rhombohedral HfHgCl₆ in R3̄, #148 by ML-r2SCAN+rVV10 => ΔHf -1.65 eV per atom